Read every value below as a machine-learned estimate of what the stated method would give, not as a calculation or measurement. Some random noise has been added.

Method: ML-HSE06; property: total cluster binding energy; structure: a cluster of one Mg and one Bi substituted next to a vacancy in diamond cubic Si (Fd-3m) (remark: all defects neutral); value: 4.35 eV.
For a substitutional Zn impurity at the Ge site complexed with a substitutional Cu impurity at the Si site in zinc blende Si<sub>0.5</sub>Ge<sub>0.5</sub> (modeled as an ordered alloy), ML-HSE06 gives the binding energy (positive if they attract) (between neutral defects) as 0.78 eV.
ML-HSE06 predicts the binding energy for neutral pair from neutral constituents (energy released on pairing) for a nickel–carbon defect pair (Ni_{i}–C_{Si}) in zinc blende Si0.5Ge0.5 (ordered mixed crystal) to be 0.48 eV.
Within the ML-HSE06 approximation, the E_bind (neutral pair from neutral constituents, energy cost of separating the pair) for Ag at a substitutional site adjacent to Ru in an interstitial position in diamond cubic Si takes the value 1.8 eV.
For a tungsten atom occupying a germanium lattice site complexed with a boron atom occupying a germanium lattice site (WGe–BGe) in zinc-blende Si0.5Ge0.5 (chemically ordered alloy), the pair binding energy for neutral pair from neutral constituents (energy released on pairing) at the ML-HSE06 level of theory is -0.1 eV.
The interstitial trapping energy obtained with ML-HSE06 for the W interstitial bound to a cluster of two Bi substituted next to a vacancy in diamond-cubic Ge (Fd-3m) (remark: all defects neutral) is 2.08 eV.
With the ML-HSE06 functional, the total cluster binding energy for the SiSn2V cluster in diamond-cubic Ge (remark: all defects neutral) works out to 1.6 eV.
We consider the complex formed when one F atom in an interstitial position joins a vacancy whose nearest neighbours include three C in Si, for which the ML-HSE06 neutral-interstitial binding energy is 3.9 eV.
ML-HSE06 predicts the binding energy (positive if they attract) (between neutral defects) for interstitial copper complexed with palladium replacing germanium (Cu_i–Pd_Ge) in zinc blende SiGe (#216, long-range-ordered alloy) to be 1.50 eV.
ML-HSE06 predicts the binding energy of the complex (positive = bound) for neutral defects for F on Ge's site next to Sb on Ge's site in diamond-cubic Ge (Fd-3m) to be 1.20 eV.
The ML-HSE06 value of the cluster binding energy (isolated neutral vacancy and dopants minus the neutral cluster) for a cluster of two Si and two Se substituted next to a vacancy in diamond-cubic Ge (Fd-3m) is 4.62 eV.
System: a vacancy decorated with four Al on adjacent substitutional sites in elemental silicon-I with the N_i defect attached; functional: ML-HSE06; interstitial trapping energy (energy before capture minus energy after, neutral charge states throughout): 4.93 eV.
In this work, the pairing energy for neutral pair from neutral constituents (> 0 is attractive) for a substitutional indium atom paired with an interstitial palladium atom in diamond-cubic Ge at the ML-HSE06 level is 0.77 eV.
The ML-HSE06 pairing energy (positive = bound) for neutral pair from neutral constituents for a Mo–Sr defect pair (MoGe–SrGe) in Ge is 1.5 eV.
The ML-HSE06 data give the interstitial-to-cluster binding energy for the defect in diamond cubic Si made by adding the Al interstitial to a dopant-vacancy complex of composition Be3V (remark: all defects neutral) as 3.7 eV.
ML-HSE06 puts the pairing energy (neutral defects, energy released on pairing) for the (Ca_{Ge}–Ba_{Ge}) defect complex in α-germanium at 2.4 eV.
